{"formula": "SnGeTeSe", "sg": "R3m", "xc": "ML-HSE06", "predicted energy gap [eV]": 0.4}
{"formula": "Ta6NbWO16", "sg": "P-6m2", "xc": "ML-HSE06", "predicted energy gap [eV]": 0.0}
{"formula": "Cd2SnO4", "sg": "I-4", "xc": "ML-DD-RSH-CAM with spin-orbit coupling", "predicted energy gap [eV]": 3.2}
{"formula": "orthorhombic CsRbSmYS₄", "sg": "Pmma", "xc": "ML-G0W0 with spin-orbit coupling", "remark": "4f levels left out", "predicted energy gap [eV]": 3.7}
{"formula": "orthorhombic KBaScSiO₅", "sg": "P222", "xc": "ML-HSE06", "predicted energy gap [eV]": 5.6}
{"formula": "monoclinic OsAs₂P₂", "sg": "P2₁/c", "xc": "ML-HSE06", "predicted energy gap [eV]": 1.1}
{"formula": "tetragonal potassium gallium fluoride KGaF₃", "sg": "P4/nmm", "xc": "ML-DD-r2SCANH with spin-orbit coupling", "predicted energy gap [eV]": 7.5}
{"formula": "monoclinic sodium titanium oxide Na₂Ti₄O₉", "sg": "C2/m", "xc": "ML-HSE06", "predicted energy gap [eV]": 4.8}
{"formula": "orthorhombic SiGe₃Pt₄S₄", "sg": "Pca2₁", "xc": "ML-HSEsol", "predicted energy gap [eV]": 1.1}
{"formula": "trigonal ordered ZnTe₀.₂S₀.₈", "sg": "P-3", "xc": "ML-GW (G0W0@r2SCAN)", "predicted energy gap [eV]": 2.1}
{"formula": "tetragonal cesium lithium mercury telluride CsLiHgTe₂", "sg": "I-4m2", "xc": "ML-HSE06+D3", "predicted energy gap [eV]": 1.5}
{"formula": "Ca2Si2Ge3As6P2", "sg": "I212121", "xc": "ML-HSE06", "predicted energy gap [eV]": 1.0}
{"formula": "monoclinic barium strontium arsenide Ba₂SrAs", "sg": "Pm", "xc": "ML-HSE06", "predicted energy gap [eV]": 0.0}
{"formula": "monoclinic rubidium gold hydride RbAuH₄", "sg": "C2/c", "xc": "ML-GW (G0W0@r2SCAN)", "predicted energy gap [eV]": 5.9}
{"formula": "monoclinic magnesium cadmium tin bromide Mg₂Cd₄Sn₃Br₂₄", "sg": "P2₁/m", "xc": "ML-HSE06", "predicted energy gap [eV]": 2.5}
{"formula": "hexagonal thallium lanthanum selenide TlLaSe₂", "sg": "P6₃/mmc", "xc": "ML-DD-r2SCANH with spin-orbit coupling", "predicted energy gap [eV]": 2.2}
{"formula": "trigonal K₂CO₃", "sg": "P-3", "xc": "ML-DD-r2SCANH", "predicted energy gap [eV]": 8.6}
{"formula": "triclinic Ag₁₈MgN₆Se₅O₁₈", "sg": "P1", "xc": "ML-HSE06", "predicted energy gap [eV]": 1.4}
{"formula": "monoclinic BaAs₂S₄", "sg": "P2₁/c", "xc": "ML-HSE06", "predicted energy gap [eV]": 2.4}
{"formula": "Na2C2Se7", "sg": "C2/c", "xc": "ML-HSE06", "predicted energy gap [eV]": 2.1}
{"formula": "SmCoO₃ perovskite", "xc": "ML-HSE06", "remark": "4f levels left out", "predicted energy gap [eV]": 3.1}
{"formula": "orthorhombic Na₂Si₂O₅", "sg": "Cmme", "xc": "ML-HSE06", "predicted energy gap [eV]": 6.2}
{"formula": "triclinic yttrium magnesium bromide Y₆MgBr₁₀", "sg": "P-1", "xc": "ML-HSE06", "predicted energy gap [eV]": 0.7}
{"formula": "LiSiB", "sg": "P63mc", "xc": "ML-DD-r2SCANH with spin-orbit coupling", "predicted energy gap [eV]": 1.1}